Surrogate-model predictions

{"formula": "NbIr3(110)/Rh(100) junction", "xc": "ML-r2SCAN+rVV10", "interfacial work of separation [J m-2]": 5.54}
{"formula": "C2/m TaSb2(001) on Fm-3m HfO2(111)", "xc": "ML-r2SCAN+rVV10", "remark": "this method failed a lab check: work of separation", "interfacial work of separation [J m-2]": 1.59}